Surrogate-model predictions

We ran estimated r2SCAN+rVV10 on a P63/mcm Zr5Si3(10-10)/F-43m ScNiBi(110) stack (remark: this method failed a lab check: work of separation) and found that its work of separation is 2.69 J/m².
When Fm-3m Pt(111) on P213 RuSi(110) is calculated with estimated r2SCAN+rVV10 (remark: this method failed a lab check: work of separation), the work of separation is 4.12 J/m².
We ran estimated r2SCAN+rVV10 on a Fm-3m Au(110)/P4/nmm SrHCl(001) stack (remark: this method failed a lab check: work of separation) and found that its work of separation is 0.48 J/m².
When Fm-3m Rb2O(111) on C2/m Ga4GeO8(001) is calculated with estimated r2SCAN+rVV10, the work of separation is 0.69 J/m².
We ran estimated r2SCAN+rVV10 on a P63/mmc SrAgP(10-10)/R-3m KLaS2(10-14) stack and found that its work of separation is 0.67 J/m².
We ran estimated r2SCAN+rVV10 on a Fm-3m Co2MnGa(110)/Fddd TiSi2(001) stack and found that its work of separation is 4.06 J/m².
We ran estimated r2SCAN+rVV10 on a Pm-3m YMg(100)/I4/mcm Hf2Si(101) stack and found that its work of separation is 2.47 J/m².
We ran estimated r2SCAN+rVV10 on RuAl(110)/ThO2(110) (fluorite structure) (remark: this method failed a lab check: a work of adhesion's change between two substrates) and found that its work of separation is 1.25 J/m².
When a P4/mmm NbRu(110)/P21/m ZrSe3(001) stack is calculated with estimated r2SCAN+rVV10 (remark: this method failed a lab check: work of separation), the work of separation is 2.41 J/m².
When Zn(0001) on NbSi2(11−21) (C40 structure) is calculated with estimated r2SCAN+rVV10 (remark: this method has passed no lab check, and failed one on pairs that react), the work of separation is 2.24 J/m².
We ran estimated r2SCAN+rVV10 on a Fm-3m NiO(100)/R-3m Th3N4(0001) stack and found that its work of separation is 0.97 J/m².
When R-3m RbLuSe2(10-14) on Pnma GdAlO3(001) is calculated with estimated r2SCAN+rVV10, the work of separation is 0.95 J/m².